Surrogate-model predictions

I4/mmm In(101) on P63/mcm Ta5N6(0001) was studied in surrogate r2SCAN+rVV10, where its work of separation W_sep equals 2.01 J/m^2.
Within surrogate r2SCAN+rVV10, Cr(110) on MoN(0001) (δ-MoN structure) (remark: this method has passed no lab check, and failed one on pairs that react) is found to have a work of separation W_sep of 4.58 J/m^2.
Within surrogate r2SCAN+rVV10, an I4/mcm Mo₅Si₃(110)/P6₃/mmc Mg(0001) stack is found to have a work of separation W_sep of 2.26 J/m^2.
Within surrogate r2SCAN+rVV10, a film of TiAl(101) on B-terminated aluminium diboride-type YB₂(0001) (remark: this method has passed no lab check, and failed one on pairs that react) is found to have a work of separation W_sep of 5.78 J/m^2.
P4/mmm TiAl(001) on Fm-3m Ni(100) was studied in surrogate r2SCAN+rVV10, where its work of separation W_sep equals 5.75 J/m^2.
Within surrogate r2SCAN+rVV10, an I4/mcm Hf₂Si(101)/Pm-3m YZn(110) stack is found to have a work of separation W_sep of 2.69 J/m^2.
Within surrogate r2SCAN+rVV10, a Pm-3n Nb₃Au(100)/P6₃/mmc Lu(0001) stack is found to have a work of separation W_sep of 3.52 J/m^2.
Within surrogate r2SCAN+rVV10, a P6₃/mmc TaS₂(0001)/F-43m GaAs(110) stack (remark: this method failed a lab check: work of separation) is found to have a work of separation W_sep of 0.3 J/m^2.